Surrogate-model predictions

Q: What does ML-HSE06 give for one C atom in place of a host O atom adjacent to S at a site normally held by O in wurtzite ZnO (remark: shallow levels aren't counted)?
A: The ε(0/-1) − E_V is 2.23 eV.

Task: estimate the surrogate HSE06 result for Hf occupying one Si site as a nearest neighbour of a single Lu atom replacing Si in β-Si3N4 (remark: shallow levels aren't counted).
Answer: ε(-1/-2) − E_V 4.99 eV

Q: What does ML-HSE06 give for a Cl interstitial beside Hf substituting for Ga in β-Ga2O3 (space group C2/m) (remark: shallow levels aren't counted)?
A: The (+2/+1) level measured from the valence band maximum is 2.28 eV.

Q: What does ML-HSE06 give for a single Be atom replacing Si in the first coordination shell of one Si atom in place of a host Hf atom in HfSiO4 (space group I41/amd) (remark: shallow levels aren't counted)?
A: The transition level for +2/+1 relative to the VBM is 0.35 eV.

Task: estimate the estimated HSE06 result for a nearest-neighbor pair of a Si_i interstitial and Se in place of one C atom in 3C-SiC (remark: shallow levels aren't counted).
Answer: position of the +1/0 level above the VBM 2.17 eV

Task: estimate the ML-estimated HSE06 result for copper on the zirconium site next to strontium on the zirconium site in monoclinic ZrO2 (remark: shallow levels aren't counted).
Answer: thermodynamic -3/-4 level above the valence band 2.64 eV

Task: estimate the ML-predicted HSE06 result for the As_Hf substitutional defect in the first coordination shell of substitutional La on the Hf site in Hf0.5Zr0.5O2 in hafnia's polar orthorhombic form, with Hf and Zr in alternate (001) planes (remark: shallow levels aren't counted).
Answer: +2/+1 thermodynamic level (from VBM) 0.52 eV

Task: estimate the ML-HSE06 result for the nearest-neighbour configuration of the Al vacancy and O at an interstitial site in theta-Al2O3 (space group C2/m) (remark: shallow levels aren't counted).
Answer: ε(+2/+1) − E_V 0.06 eV

Q: What does estimated HSE06 give for B occupying one C site directly beside Si on the C sublattice in cubic diamond (C) (remark: shallow levels aren't counted)?
A: The thermodynamic charge transition level (0/-1) from the valence band is 1.66 eV.

Task: estimate the surrogate HSE06 result for Li substituting for Hf and Si occupying one Hf site on neighbouring sites in polar orthorhombic HfO2 (remark: shallow levels aren't counted).
Answer: transition level above valence band (-3/-5) 5.61 eV

Task: estimate the ML-estimated HSE06 result for a N-on-O substitution complexed with a vanadium interstitial defect in cuprite (Cu2O) (remark: shallow levels aren't counted).
Answer: transition level above valence band (+1/0) 1.65 eV

Task: estimate the ML-HSE06 result for B substituting for Si next to an interstitial N atom in α-quartz SiO2 (remark: shallow levels aren't counted).
Answer: transition level for 0/-1 relative to the VBM 4.79 eV

Q: What does estimated HSE06 give for the 1NN complex of the Zr-on-W substitution with substitutional Sc on the W site in bulk 2H-WS2 (remark: shallow levels aren't counted)?
A: The -1/-2 thermodynamic level (from VBM) is 0.61 eV.

Q: What does ML-estimated HSE06 give for one Zn atom in place of a host Ge atom immediately neighbouring substitutional Ga on the O site in rutile GeO2 (space group P42/mnm) (remark: shallow levels aren't counted)?
A: The location of ε(+1/-1) above the valence band edge is 2.82 eV.

Q: What does surrogate HSE06 give for the nearest-neighbour configuration of Mn at an interstitial site and a single As atom replacing Si in silicon (remark: shallow levels aren't counted)?
A: The thermodynamic charge transition level (+1/0) from the valence band is 0.86 eV.

Task: estimate the ML-predicted HSE06 result for substitutional Ta on the B sublattice beside Si in place of one As atom in zinc-blende BAs (remark: shallow levels aren't counted).
Answer: +1/0 charge-state transition energy above the VBM 1.23 eV